Properties predicted by machine learning for real and hypothetical materials.

[ML-r2SCAN] amorphous HfO₂ with a crystalline HfTiC₂ overlayer, with 2 interfacial O atoms per nm² (remark: a learned potential made the glass): unrelaxed W_ad = 3.9 J/m2
[ML-HSE06+D3] CdI [P6₃/mmc]: formation energy = -0.5 eV/atom
[ML-r2SCAN+rVV10] Ir(111) on Ta-ended Ta2N(10−11) (ε-Fe2N structure) (remark: this method failed a lab check): work of separation = 5.8 J/m2
[ML-HSE06+SOC] GaAs₁₋ₓPₓ (x = 0.125)/InₓAl₁₋ₓP (x = 0.875) heterostructure on ZnSe(110) (remark: this method failed a lab check): band offset CBM(second layer) − CBM(first layer) = 0.0 eV
[ML-r2SCAN] SrSi₈AsPd₇ [P6̄m2]: resistivity ρ at 300 K = 30 μΩ-cm
[ML-r2SCAN] AgZrH [P4/nmm]: formation energy = -0.3 eV/atom
[ML-r2SCAN] Eu₃Ni₂Ca₃(010) surface [Cmcm]: r²SCAN adsorption energy of H = -0.8 eV
[an ML model of a dielectric-dependent hybrid+SOC] BiInO₃/PbZrₓSn₁₋ₓO₃ (x = 0.75) heterostructure on LaLuO₃(001) (remark: this method failed a lab check): band offset CBM(second layer) − CBM(first layer) = 0.0 eV
[ML-r2SCAN+rVV10] H₄C₁₀SeBr₆N [C2/c]: effective mass of a hole (m*_h) = 4 mₑ
[ML-r2SCAN] Ru₁₀FeNb₅B₄ [P4/m]: plasma frequency ω_p = 2.4 eV
[ML-RPBE] Cu5Ga [P-62m], (10-10) surface: E_vac − E_F = 4.4 eV
[ML-r2SCAN+rVV10] non-crystalline Fe₄₅H₂W₅₃ (mass density 3.420 g cm⁻³) (remark: a learned potential made the glass): Young's modulus = 413 GPa
[ML-r2SCAN+rVV10 with HSE06 band edges] L-Mg₂NF(001)/cubic PbS(100) heterointerface: band offset VBM(film) − VBM(substrate) = -1.0 eV
[ML-r2SCAN+rVV10] Mg4Zn2Te3S3 [Pnnm]: average electron effective mass = 0.26 mₑ
[ML-r2SCAN] Ir₆Sc₅Y [Cmmm]: formation energy = -1.1 eV/atom
[ML-r2SCAN] YMnSc [Imma], (013) surface: E_vac − E_F = 3.2 eV